## S4Sn3Sr (Pm, #6)
ML-r²SCAN+rVV10 and r²SCAN results
polaron effective mass m*p (electron): 0.298 m_0

## CuS7SnY3 (P63, #173)
ML-r²SCAN+rVV10 and r²SCAN results
polaron effective mass m*p (electron): 0.96 m_0

## lutetium tungstate (C2/c, #15)
ML-DFT (r2SCAN) results
polaron effective mass m*p (electron): 7.1 m_0

## PRhTe (I41md, #109)
ML-DFT (r2SCAN) results
polaron effective mass m*p (electron): 0.43 m_0

## BiCa2O6Sb (P21/c, #14)
ML-DFT (r2SCAN) results
polaron effective mass m*p (electron): 0.92 m_0

## Bi2O7RhSb (Imma, #74)
ML-DFT (r2SCAN) results
polaron effective mass m*p (electron): 1.19 m_0

## SSe2Tl2 (I41md, #109)
ML-r²SCAN+rVV10 and r²SCAN results
polaron effective mass m*p (electron): 0.255 m_0

## CdGaPS (R3m, #160)
ML-DFT (r2SCAN) results
polaron effective mass m*p (electron): 0.133 m_0

## GeMo3S4Se4 (P3m1, #156)
ML-r²SCAN+rVV10 and r²SCAN results
polaron effective mass m*p (electron): 0.57 m_0

## BiNi2InO6 (R3)
ML-DFT (r2SCAN) results
polaron effective mass m*p (electron): 0.313 m_0

## Sc2Se2S (Cmcm)
ML-DFT (r2SCAN) results
polaron effective mass m*p (electron): 0.84 m_0

## MgSnAsP (I212121)
ML-r²SCAN+rVV10 and r²SCAN results
polaron effective mass m*p (electron): 0.132 m_0